{"formula": "SnNaEu", "sg": "Pnma", "case": "Eu_{Na}, defect formation energy minimized over growth conditions", "xc": "ML-r2SCAN with HSE06 band edges", "remark": "further charges may be stable", "defect formation energy E^f for a mid-gap Fermi level [eV]": 0.23}
{"formula": "hafnium aluminum lanthanum oxide glass (Al/(Hf+Al+La) = 0.33, La/(Hf+Al+La) = 0.15)", "xc": "ML-r2SCAN+rVV10", "remark": "a learned potential made the glass", "energy of formation from the elements [eV per atom]": -3.60}